ML estimates for materials that may not exist (not calculations)

1. Sr₂Pt₃Si₅ [Ibam, no. 72]: ML-r²SCAN C33 191 GPa
2. CrMo2Te4S2 [P3m1]: ML-r2SCAN+rVV10 crystallographic density Dx 6.47 g/cm³
3. Ta₂Ni₃SnPd₁₈ [P3̄m1, no. 164]: ML-r²SCAN C13 137 GPa
4. Rh₂PdSb [I4/mmm, no. 139]: ML-r²SCAN daylight transmittance of a 10 nm film 22.4 %
5. Zr4N2As [C2/m]: ML-r²SCAN ε2 at 0.5 eV excluding the intraband (Drude) term 47
6. Au2AlBO4 [I-4]: ML-r²SCAN N(EF) including spin-orbit coupling 0.086 per eV per atom
7. CrNi2Pd9 [P4/mmm]: ML-r²SCAN RMS Fermi velocity 2.85 ×10⁵ m/s
8. TiW [Amm2, no. 38], neutral vacant Ti site, Ti-rich limit: ML-r²SCAN variation of the total magnetic moment 0.00 μ_B
9. BaSc₄Te₄Se₂ [Imm2, no. 44]: ML-r2SCAN+rVV10 ε2 at 1.5 eV excluding the intraband (Drude) term 2.39
10. ordered ZnNi₄Ga₂Al₀.₅In₀.₅ [R3̄m, no. 166]: ML-r²SCAN elastic modulus 126 GPa
11. InClF₂ [C222₁, no. 20]: ML-r²SCAN estimated band-gap deformation potential dE_g/d ln V -0.92 eV
12. Ba₇MgAu₃ [Cm, no. 8]: ML-r²SCAN spin-orbit-corrected formation energy per atom -0.43 eV per atom
13. Hf₁₂Mg₂BeGeP₂ [F4̄3m, no. 216]: ML-r²SCAN elastic modulus 146 GPa
14. YTaNb₂O₉ [C2/m, no. 12]: ML-r2SCAN and PBEsol total IR intensity 22284 km/mol
15. Ba3La2Se6 [I4/mmm]: ML-r2SCAN+rVV10 and r2SCAN electron polaron binding energy Ep 61 meV
16. Cu₄ScO₄ [P1, no. 1]: ML-r²SCAN DOS(EF) 0.121 per eV per atom
17. SmPoBr [Pmmn, no. 59]: ML-r2SCAN+rVV10 shifted to the HSE06 gap direct-transition absorption onset at α = 10 × 10⁴ cm⁻¹ 2.64 eV
18. Mg₇Sc₁₄FeSn₄₂ [I4/mmm, no. 139]: ML-r²SCAN C12 44 GPa
19. Ti₄Nb₉Mo₃C₁₂ [Fddd, no. 70]: ML-r²SCAN ε2 at 1.5 eV excluding the intraband (Drude) term 26.9
20. CaPdBi2Ge [Imm2]: ML-r²SCAN reflectance at a wavelength of 650 nm 55.9 %
21. YMg3Rh [Fmmm]: ML-r²SCAN ε2 at 633 nm 14.4
22. CaAg [Cmcm, no. 63]: ML-r²SCAN real relative permittivity (n² − k²) at 633 nm -11.2
23. Ba₄Sr₈Y₂Ru₄O₂₅ [P4/mmm, no. 123]: ML-r²SCAN maximum phonon gap width Δω_max 41 cm^-1
24. amorphous Fe62B25Hf8Zr5: ML-r²SCAN (remark: a learned potential made the glass) average bond length d_avg 2.521 Å